Surrogate-model predictions

cubic Rb2Se(110)/orthorhombic AlInN2(100) [wurtzite (11-20)] interface by ML-r2SCAN+rVV10 → work of separation 0.74 J/m²
trigonal MgBr2(0001)/orthorhombic SrY2O4(100) interface by ML-r2SCAN+rVV10 → work of separation 0.29 J/m²
hexagonal SrAg5(0001)/cubic NdSe(100) interface by ML-r2SCAN+rVV10 → work of separation 1.22 J/m²
orthorhombic Hf3AlN(010)/tetragonal Sn(110) interface by ML-r2SCAN+rVV10 → work of separation 2.94 J/m²
tetragonal ZrSiSe(001)/hexagonal NiAs(10-10) interface by ML-r2SCAN+rVV10 → work of separation 0.51 J/m²
TiSi2(010) (Fddd)/tetragonal CdGeAs2(110) interface by ML-r2SCAN+rVV10 (remark: this method failed a lab check: work of separation) → work of separation 1.57 J/m²
trigonal ZrTe2(0001)/monoclinic Y2Si2O7(110) interface by ML-r2SCAN+rVV10 (remark: this method failed a lab check: work of separation) → work of separation 0.38 J/m²
Fm-3m ScN(100) on F-43m ScAuSn(100) by ML-r2SCAN+rVV10 → work of separation 0.98 J/m²
orthorhombic Ru2Si(010)/hexagonal WB2(0001) interface by ML-r2SCAN+rVV10 → work of separation 5.74 J/m²
P63/mmc Ru(0001) on Pm-3m BaZrO3(110) by ML-r2SCAN+rVV10 (remark: this method failed a lab check: work of separation) → work of separation 1.6 J/m²
rhombohedral CuInO2(11-20)/tetragonal Ag4SiO4(110) interface by ML-r2SCAN+rVV10 → work of separation 1.24 J/m²
cubic HfIr3(111)/cubic Cs2GeF6(111) interface by ML-r2SCAN+rVV10 (remark: this method failed a lab check: work of separation) → work of separation 0.53 J/m²
cubic NiSi2(111)/orthorhombic SnS(100) interface by ML-r2SCAN+rVV10 (remark: this method failed a lab check: work of separation) → work of separation 0.66 J/m²
hexagonal RhTe(10-10)/tetragonal YSi2(001) interface by ML-r2SCAN+rVV10 → work of separation 1.64 J/m²
tetragonal HfSiS(001)/cubic Ni3Si(111) interface by ML-r2SCAN+rVV10 → work of separation 1.36 J/m²
orthorhombic Ru2Si(001)/rhombohedral InSe(0001) interface by ML-r2SCAN+rVV10 (remark: this method failed a lab check: work of separation) → work of separation 0.91 J/m²